Surrogate-model predictions

At the ML-r²SCAN+rVV10 level, a film of Ir4Si5(100) on Nd(0001) shows a work of separation of 3.29 J/m². According to ML-r²SCAN+rVV10, a film of YMg(100) on Cu3VSe4(100) (remark: this method failed a lab check: work of separation) has a work of separation of 2.3 J/m². According to ML-r²SCAN+rVV10, a film of Pd3P2S8(0001) on cubic HfO2(111) has a work of separation of 0.15 J/m². According to ML-r²SCAN+rVV10, a film of RhSi(100) on Na2PtO2(001) (remark: this method failed a lab check: work of separation) has a work of separation of 0.8 J/m². According to ML-r²SCAN+rVV10, a film of Pt6Si5(001) on hexagonal MoTe2(0001) (remark: this method failed a lab check: work of separation) has a work of separation of 1.25 J/m². At the ML-r²SCAN+rVV10 level, a film of ZnAs2(100) on Lu2WO6(001) shows a work of separation of 0.57 J/m². At the ML-r²SCAN+rVV10 level, a film of FeNi(101) on Rb2Te(110) (remark: this method failed a lab check: work of separation) shows a work of separation of 0.8 J/m². At the ML-r²SCAN+rVV10 level, Pm-3m LaPd3(110) on I4/mcm Ta5Ge3(110) shows a work of separation of 3.71 J/m². At the ML-r²SCAN+rVV10 level, Pm-3m ErMg(110) on Im-3m Na(100) shows a work of separation of 0.8 J/m². According to ML-r²SCAN+rVV10, a film of YPt3(110) on TiN(100) has a work of separation of 2.73 J/m². At the ML-r²SCAN+rVV10 level, a film of Zr(0001) on Sb2Te3(0001) (remark: this method failed a lab check: work of separation) shows a work of separation of 1.97 J/m². According to ML-r²SCAN+rVV10, Pnma Ca2Ge(001) on C2/c Y2SiO5(11-1) has a work of separation of 1.18 J/m².